{"formula": "Pd7AgAs2 (palladium silver arsenide)", "sg": "#139", "case": "(301) surface plane", "xc": "ML-DFT-r2SCAN", "work function [eV]": 4.84}
{"formula": "ScRh5Cu4 intermetallic", "sg": "#123", "xc": "ML-DFT-r2SCAN", "shear modulus [GPa]": 67}
{"formula": "Sc17B36Te", "sg": "#166", "case": "(10-11) surface plane", "xc": "ML-DFT-r2SCAN", "work function [eV]": 3.82}
{"formula": "interface between Ag and AlGaAs2(110)", "xc": "ML-DFT-r2SCAN", "interface energy [J/m²]": 0.92}
{"formula": "tin tungsten lanthanum oxide glass (Sn0.41W0.38La0.21O2.275)", "xc": "ML-r²SCAN+rVV10", "remark": "a learned potential made the glass", "formation energy [eV/atom]": -2.35}
{"formula": "Pnma IrSi(101) on F-43m ScPtSb(100)", "xc": "ML-r²SCAN+rVV10", "remark": "this method failed a lab check", "work of separation [J/m²]": 2.33}
{"formula": "monoclinic Y2SiO5(11-1)/cubic GaSb(110)", "xc": "ML-r²SCAN+rVV10", "remark": "this method failed a lab check", "work of separation [J/m²]": 0.65}
{"formula": "cubic CaF2(111)/cubic Na2Se(111)", "xc": "ML-r²SCAN+rVV10", "remark": "this method failed a lab check", "work of separation [J/m²]": 0.27}
{"formula": "aluminum yttrium phosphorus oxide glass (Al0.75Y0.17P0.08O1.58)", "xc": "ML-r²SCAN+rVV10", "remark": "a learned potential made the glass", "formation energy [eV/atom]": -3.28}
{"formula": "Hf5Sb2Cu4", "sg": "#139", "xc": "ML-DFT-HSE06", "estimated band gap [eV]": 0.00}
{"formula": "Y2Hg2O", "sg": "Fd-3m", "case": "(331) surface", "xc": "ML-DFT-PBEsol", "surface energy [J/m2]": 0.98}
{"formula": "Ta3Fe12Cu2Sb6Pt17", "sg": "#166", "xc": "ML-DFT-r2SCAN", "bulk modulus [GPa]": 171}
{"formula": "amorphous Hf70Zr17Ta13 oxide", "xc": "ML-r²SCAN with HSE06's shift", "remark": "a learned potential made the glass; this method failed a lab check", "estimated Tauc gap [eV]": 5.03}
{"formula": "Sr5Si2N6", "sg": "#12", "case": "silicon-on-nitrogen antisite", "xc": "ML-DFT-HSE06", "remark": "further charges may be stable", "transition level above valence band (0/-1) [eV]": 1.55}
{"formula": "In3AlS6 (indium aluminum sulfide)", "sg": "#146", "case": "sodium interstitial defect", "xc": "an ML model of the study of a defect (r²SCAN, against HSE06's band edges)", "remark": "further charges may be stable", "defect's formation energy in mid-gap, under the growth that favours it [eV]": 0.45}
{"formula": "KCu2O2I", "sg": "P6222", "xc": "ML-r²SCAN+rVV10", "hole mass [m_e]": 1.25}
{"formula": "Zr5Ge3", "sg": "P63/mcm", "case": "Ge and Zr on each other's sites, charge: 0", "xc": "ML-DFT-r2SCAN", "energy to exchange two nearby atoms [eV]": 4.90}
{"formula": "LiCu2VO4 (lithium copper vanadium oxide)", "sg": "#15", "case": "(31-2) surface plane", "xc": "ML-DFT-r2SCAN", "ionization energy [eV]": 4.94}
{"formula": "a-SiO2/a-HfO2 interface with Mo–Ce oxide interlayer (cation ratio 75:25)", "xc": "ML-DFT-r2SCAN", "remark": "a learned potential made the glass; this method failed a lab check; the HfO2 is largely crystalline", "threshold shift [V]": -0.395}
{"formula": "Sc2Zr3Si4 (scandium zirconium silicide)", "sg": "#62", "xc": "ML-DFT (LDA)", "shear modulus [GPa]": 79}
{"formula": "cubic LaN(100) grown on orthorhombic AlInN2(010) [wurtzite (10-10)]", "xc": "ML-r²SCAN+rVV10 with HSE06 band edges", "valence offset (film less substrate) [eV]": 1.14}
{"formula": "rhombohedral La4Ti3O12(10-14)/cubic KBr(100)", "xc": "ML-r²SCAN+rVV10", "remark": "this method failed a lab check", "work of separation [J/m²]": 0.56}
{"formula": "Rb3NaAsP3H8", "sg": "C2/c", "case": "(010) surface", "xc": "ML-r²SCAN+rVV10", "ionization energy [eV]": 3.66}
{"formula": "ScHfNi2Sb2", "sg": "I-42d", "xc": "ML-DFT-r2SCAN", "estimated band gap [eV]": 0.00}
{"formula": "cubic CaS(100) grown on hexagonal BaNiO3(11-20)", "xc": "ML-r²SCAN+rVV10 with HSE06 band edges", "valence offset (film less substrate) [eV]": 2.03}
{"formula": "BaSr6Ca5 intermetallic", "sg": "#71", "xc": "ML-DFT-r2SCAN", "plasma frequency [eV]": 2.17}
{"formula": "Hf2NbSi4N", "sg": "#166", "xc": "ML-DFT-r2SCAN", "phonon-limited resistivity at 300 K [μΩ cm]": 29.9}
{"formula": "silicon calcium boron oxide glass (Si0.49Ca0.33B0.18O1.58)", "xc": "ML-r²SCAN+rVV10", "remark": "a learned potential made the glass", "formation energy [eV/atom]": -3.05}
{"formula": "Co9Ni2As12Rh", "sg": "#156", "xc": "ML-DFT-r2SCAN", "plasma frequency [eV]": 3.38}
{"formula": "Dy0.6In0.4O1.5 deposited on GaN", "xc": "ML-r²SCAN with hybrid band edges", "remark": "a learned potential made the glass; this method failed a lab check; 4f levels left out", "electron barrier [eV]": -0.27}
{"formula": "SrBaOS", "sg": "R3m", "xc": "ML-HSE06+D3", "estimated band gap [eV]": 3.74}
{"formula": "GeBaSb2", "sg": "#166", "xc": "ML-DFT-r2SCAN", "estimated band gap [eV]": 0.00}